Approximate values from a learned model for real and hypothetical materials (not first-principles results):

Within ML-r2SCAN, La2Pd3AuAl4 in P-4m2 is found to have an abs. cross section per particle volume (small sphere in water, 400–700 nm) of 30.7 μm²/μm³.

CuCdAlTe3 in P4/nmm was studied in ML-r2SCAN, where its stiffness matrix element C$_{44}$ equals 17.9 GPa.

Within ML-r2SCAN shifted to the HSE06 gap, orthorhombic Pt$_{15}$Se$_4$S$_{11}$ in No. 20 is found to have a photon energy hν at the 1 per micron onset of direct absorption of 1.72 eV.

Within ML-r2SCAN, tetragonal Ta$_2$NbSi$_2$ in No. 127 is found to have a luminous transmittance T$_{lum}$ for a 10 nm thin film of 24.0 %.

tetragonal H$_4$Zr$_5$Ga in No. 123 was studied in ML-r2SCAN, where its LSPR quality factor −ε′/ε″ (λ = 633 nm) equals 0.05.

trigonal Y$_6$CN$_2$ in No. 162 was studied in ML-r2SCAN, where its stiffness matrix element C$_{13}$ equals 31 GPa.

Within ML-r2SCAN with HSE06 band edges, 3C-SiC (110) contacted by MoB (remark: this method failed a lab check) is found to have an E$_F$ − E$_v$ at the interface of 1.61 eV.

rhombohedral Ca$_8$Y$_2$Sc in No. 160 was studied in ML-r2SCAN, where its total density of states (TDOS) at E$_F$ equals 0.81 per eV per atom.